Estimated by a model fitted to DFT

C on O's site next to a vacancy of O in rutile SnO2 was studied in ML-HSE06, where its pair binding energy at total charge +4 equals -0.42 eV.
Within ML-estimated HSE06, a single As atom replacing Al directly beside a single H interstitial in α-Al2O3 is found to have a binding energy (positive if they attract) (As_Al(-2) + H_i(-1) → As_Al–H_i(-3)) of 0.28 eV.
A vacancy of Ga next to interstitial N in wurtzite GaN (space group P63mc) was studied in estimated HSE06 (remark: shallow levels aren't counted), where its position of the -1/-2 level above the VBM equals 2.63 eV.
Within ML-HSE06, the W_Hf-Hf_i pair in monoclinic HfO2 is found to have a binding energy for W_Hf(0) + Hf_i(+1) → W_Hf–Hf_i(+1) of 1.69 eV.
Within ML-estimated HSE06, interstitial Cr next to interstitial H in 4H-SiC is found to have a binding energy (positive if they attract) (Cr_i(+1) + H_i(-1) → Cr_i–H_i(0)) of 1.54 eV.
Within ML-HSE06, Zn replacing an Y atom beside P substituting for Y in bixbyite Y2O3 is found to have a binding energy (positive if they attract) (between neutral defects) of 2.98 eV.
Within ML-estimated HSE06, aluminum replacing a molybdenum atom paired with a titanium atom occupying a molybdenum site in molybdenite (MoS2) (space group P63/mmc) (remark: shallow levels aren't counted) is found to have a transition level below conduction band (-1/-2) of 1.02 eV.
Antimony replacing a silicon atom next to a Li_i interstitial in diamond cubic Si (space group Fd-3m) was studied in estimated HSE06, where its binding energy evaluated at mid-gap equals -0.4 eV.
The Lu_Mg-Na_i complex in MgO (space group Fm-3m) was studied in ML-predicted HSE06 (remark: shallow levels aren't counted), where its position of the +1/0 level above the VBM equals 6.11 eV.
Within ML-estimated HSE06, a nearest-neighbor pair of a chromium atom at an interstitial site and selenium at an oxygen site in wurtzite ZnO (remark: shallow levels aren't counted) is found to have a +1/0 charge-state transition energy above the VBM of 2.38 eV.
Within surrogate HSE06, a complex of sulfur on the phosphorus site and a lithium interstitial in zinc-blende InP (space group F-43m) is found to have a fixed-charge binding energy (q = +2) of -0.44 eV.
Within surrogate HSE06, interstitial F beside interstitial Cr in diamond (C) (remark: shallow levels aren't counted) is found to have a ε(0/-1) above the valence band maximum of 4.94 eV.